Surrogate-model predictions

stannite Ag2ZnSnS4 (001) with a tetragonal HfSiS (001) overlayer / estimated r²SCAN+rVV10 (remark: this method failed a lab check: work of separation) / work of separation (WoS) 0.4 J m-2
delafossite PtCoO2 (0001) with an orthorhombic ScGe (001) overlayer / estimated r²SCAN+rVV10 / work of separation (WoS) 5.2 J m-2
cubic KCl (100) with a L10 MnPt (001) overlayer / estimated r²SCAN+rVV10 (remark: this method failed a lab check: work of separation) / work of separation (WoS) 0.5 J m-2
fcc Pt (110) with an orthorhombic Pd3S (001) overlayer / estimated r²SCAN+rVV10 / work of separation (WoS) 3.3 J m-2
rhombohedral NaTmS2 (0001) with a hexagonal Ru2B3 (10-12) overlayer / estimated r²SCAN+rVV10 (remark: this method failed a lab check: work of separation) / work of separation (WoS) 1.2 J m-2
Tl (0001)/SrHfO3 (001) interface / estimated r²SCAN+rVV10 (remark: this method failed a lab check: a work of adhesion's change between two substrates) / interfacial cleavage energy 0.6 J m-2
orthorhombic Ni2Ge (001) with an α-V3S (101) overlayer / estimated r²SCAN+rVV10 / work of separation (WoS) 3.6 J m-2
rhombohedral InBO3 (10-11) with a fcc Pt (111) overlayer / estimated r²SCAN+rVV10 (remark: this method failed a lab check: work of separation) / work of separation (WoS) 1.2 J m-2